Machine-learning estimates

Formula; Symmetry; Method; CBM effective mass [m0]
strontium palladium sulfide (SrPd₂S₄); P2₁/m; ML-r²SCAN; 0.72
plutonium vanadium nickel oxide (Pu₃VNi₂O₁₂); C2/m; ML-r2SCAN+U; 6.4
ordered RbI₀.₇₅Cl₀.₂₅; Cmmm; ML-r2SCAN+rVV10; 0.37
C10H9ClS2; P-1; ML-r2SCAN+rVV10; 4.2
RbLiCoSnF8; P-31c; ML-r²SCAN; 0.84
C₄₆H₂₆Cl₆; P1̄; ML-r2SCAN+rVV10; 3.9
SrSiAs2; C2/c; ML-r2SCAN+rVV10; 0.44
BaRaSc2Se5; C2; ML-r²SCAN; 0.65